non-crystalline (GeO2)0.47(ZrO2)0.42(SrO)0.11 | ML-r2SCAN+rVV10 (remark: a learned potential made the glass) | elastic modulus 88 GPa
PdCu3 on GaP(001) | ML-r2SCAN with HSE06 band edges (remark: this method failed a lab check) | Φ_Bn 1.26 eV
NaAlCr2O8 (space group C2/m) | ML-r2SCAN+D4 | ε(0) 7.4
(201) Si3Tc4V surface (space group #63) | ML-r²SCAN | workfunction 4.68 eV